Predictions of a model fitted to DFT for real and hypothetical materials.

[ML-r2SCAN+rVV10] K2NaGaAs2 in Ibam, temperature: 300 K: heat-carrier mean free path (median) = 19.0 nm
[ML-r²SCAN] TbY2Cu9Te6S3 in R-3, at 300 K: heat-carrier mean free path (median) = 13.0 nm
[ML-r²SCAN] Mg2ZnSeO6 in R3, temperature: 300 K: heat-carrier mean free path (median) = 41 nm
[ML-r2SCAN+rVV10] CaZnSe2 in R-3m, temperature: 300 K: heat-carrier mean free path (median) = 4.8 nm
[ML-r2SCAN+rVV10] GeSSe in P21/c, temperature: 300 K: heat-carrier mean free path (median) = 19.7 nm
[ML-r²SCAN] LaLu3Hf4Se4O10 in P4/mnc, temperature: 300 K: heat-carrier mean free path (median) = 24.1 nm
[ML-r²SCAN] BaCa3WN4 in P-1, temperature: 300 K: heat-carrier mean free path (median) = 36.1 nm
[ML-r²SCAN] SrZr4(AsO4)6 in Cmcm, temperature: 300 K: heat-carrier mean free path (median) = 1.83 nm
[ML-r²SCAN] Mg2Ti3O8 in Pmma, temperature: 300 K: heat-carrier mean free path (median) = 40 nm
[ML-r2SCAN+rVV10] KGaCl4 in Pnna, temperature: 300 K: heat-carrier mean free path (median) = 5.2 nm
[ML-r2SCAN+rVV10] Ba8Sb5I in I-4, temperature: 300 K: heat-carrier mean free path (median) = 15.7 nm
[ML-r²SCAN] Cu3MgScTe4 in P-43m, temperature: 300 K: heat-carrier mean free path (median) = 90 nm
[ML-r2SCAN+rVV10] CsLaSiTe4 in P3m1, temperature: 300 K: heat-carrier mean free path (median) = 11.1 nm
[ML-r2SCAN+rVV10] ordered In0.75Al0.25Sb0.5As0.5 in Pm, temperature: 300 K: heat-carrier mean free path (median) = 217 nm
[ML-r²SCAN] BaMg3Ti4In4O18 in Cc, at 300 K: heat-carrier mean free path (median) = 53 nm
[ML-r²SCAN] Mg4Al6O13 in I-43m, temperature: 300 K: heat-carrier mean free path (median) = 103 nm
[ML-r2SCAN+rVV10] CdAu2GeSe3S in P1, temperature: 300 K: heat-carrier mean free path (median) = 23.9 nm
[ML-r²SCAN] Sn4WSiO9 in I-4, temperature: 300 K: heat-carrier mean free path (median) = 11.1 nm
[ML-r2SCAN+rVV10] Ba3ScPS7 in Pnma, at 300 K: heat-carrier mean free path (median) = 17.3 nm
[ML-r2SCAN+rVV10] NaF in P63mc, temperature: 300 K: heat-carrier mean free path (median) = 12.0 nm
[ML-r²SCAN] YAlO2S in P4mm, temperature: 300 K: heat-carrier mean free path (median) = 69 nm
[ML-r²SCAN] SrMgO2 in R-3m, temperature: 300 K: heat-carrier mean free path (median) = 11.3 nm
[ML-r2SCAN+rVV10] MnHfSe3 in P21/m, temperature: 300 K: heat-carrier mean free path (median) = 22.9 nm
[ML-r2SCAN+U+rVV10] ZnMnCl6 in P-31m, temperature: 300 K: heat-carrier mean free path (median) = 19.1 nm